crystal; functional; remark; n-SBH [eV]
P63/mmc Zr(0001) on R-3m Bi2Te2Se(0001); ML-r²SCAN+rVV10 with HSE06 band edges; this method failed a lab check; -0.65